Here we consider BaCaCd0.97Be0.03P2, which has an ML-estimated bandgap of 1.5 electronvolts.